- BiCa$_2$Pd$_2$ (#15): ML-r2SCAN meta-GGA estimated E$_{gap}$ 0.00 eV
- Au$_2$CaO$_4$ (#88), substitutional Ba impurity at the Ca site (BaCa): ML-HSE06 hybrid DFT (remark: further charges may be stable) charge-state transition level (+1/0) referenced to the VBM 0.19 eV
- B$_2$Pb$_2$S$_5$ (#92): ML-r2SCAN meta-GGA CBM effective mass 0.85 m0
- ClLa$_2$S$_4$Tm (#123), for T = 300 K: ML-r2SCAN meta-GGA κ$_{lat}$ without phonon-isotope scattering 2.50 W/m-K